Estimates, from a fitted model

Columns: ML-estimated Debye temperature [K]; ML-estimated atomic volume Ω [Å³ per atom]
NbTiHf0.01Zr0.99, 205 19.7
NiGe5, 337 17.1
Sr2CaTe0.1W0.9O6, 419 13.8
LaFeAs, 275 21
Hf3Al, 276 21
Zr3Cu, 272 20
GeB4, 893 9.9
LuNi, 231 18.7
Mn0.6Cr0.4, 456 12.4
Ba2Cu2Ga, 169 28
RbFe2Se4, 169 26
Ba6Nb2O11, 301 17.4
NF3, 139 15.7
GdFe6Si6, 574 12.8
CaNi2B2, 470 12.6
Li3GeP7, 432 18.6
Fe6Co6N [#227], 419 11.2
Nb9Ni2Au [#123], 314 16.8
Ta2Nb2.71Si1.29, 315 16.9
GaRe, 381 14.5
Pb2Se0.05S0.95O5, 214 15.6
Zr2Al0.58Sb0.42C, 474 17.2
Re0.52Mo0.48 [#136], 380 15.1
K10NbCd12As13, 190 28